# Properties predicted by machine learning for possibly hypothetical materials (not calculations)

We ran ML-r2SCAN on B5 N5 W38 (space group P2₁2₁2₁, no. 19) and found that its formation energy is -0.2 eV/atom.
We ran ML-r2SCAN+rVV10 on Cr2 Ge3 Se12 (space group I-4, no. 82) and found that its formation energy is -0.3 eV/atom.